Properties predicted by machine learning for known or invented materials (not first-principles results):

cadmium iridium selenide CdIr2Se4 (Fd-3m, No. 227), (311) facet by ML-r2SCAN+rVV10 => ionization energy 4.89 eV
PtCo3Ba3Se8S2 (C2/m, No. 12) by ML-r2SCAN => phonon-limited resistivity at 300 K 169 μΩ cm
amorphous (Ta2O5)0.266(HfO2)0.494(TiO2)0.241 by ML-r2SCAN (remark: a learned potential made the glass) => static dielectric constant 19.8
amorphous In7As72Te21 by ML-r2SCAN+rVV10 (remark: a learned potential made the glass) => formation energy 0.07 eV/atom
MgGeTeO4 (Pbca) by ML-r2SCAN+U (remark: without LO-TO splitting) => highest zone-center phonon frequency 828 cm-1
At2Br (C2, No. 5) by ML-r2SCAN+rVV10 => predicted band gap 1.21 eV
C8H5NO4 (Pna21, No. 33), (112) facet by ML-r2SCAN+rVV10 => ionization energy 6.19 eV
sodium nickel iron fluoride Na2NiFeF7 (Imma, No. 74) by ML-r2SCAN+U and HSE06 => electronic permittivity 2.17
V-Ir-Pt compound VIrPt2 (P4/mmm, No. 123) by ML-r2SCAN => shear modulus 148 GPa
Ti3Ga on GaAs(001) by ML-r2SCAN => interface energy 0.15 J/m²
Ru-Fe compound RuFe6 (P63/m, No. 176) by ML-r2SCAN => formation energy 0.09 eV/atom
amorphous Si0.77Y0.15Ta0.04Sr0.04O1.013N0.595 by ML-r2SCAN (remark: a learned potential made the glass) => formation energy -2.29 eV/atom
SrF2(111) (fluorite type) with a Pt3Sn(111) overlayer by ML-r2SCAN+rVV10 with HSE06 band edges => electron barrier 4.11 eV
Ga2AsP(001)/Ti2Ga3 interface by ML-r2SCAN with HSE06 band edges (remark: this method failed a lab check) => electron barrier 0.96 eV
I4/mmm In(101) on Pnma NiSi(111), fit 4 by ML-r2SCAN+rVV10 (remark: this method failed a lab check) => work of separation 2.17 J/m²
monoclinic InTaO4(010) on a N(100) (Fd-3m) substrate by ML-r2SCAN+rVV10 with HSE06 band edges => valence offset (film less substrate) -0.16 eV